Approximate values from a learned model for materials that may not exist (not simulated directly):

ML-r²SCAN+U run on Yb2Co(SO4)2(TeO3)2 in P-1, (01-1) surface, from the bulk band edges finished: E_vac − E_VBM = 7.00 eV
ML-r²SCAN+rVV10 run on Pt(100) on top of Bi2Te3(0001) (remark: this method failed a lab check) finished: W_sep = 2.00 J/m2